* ZrW2Ru [Fm-3m]: ML-r2SCAN imaginary dielectric function ε_2 (interband only) at 1.5 eV 45.2
* Hf6TiAlB10Sb2 [P3m1]: ML-r2SCAN imaginary dielectric function ε_2 (interband only) at 1.5 eV 24.4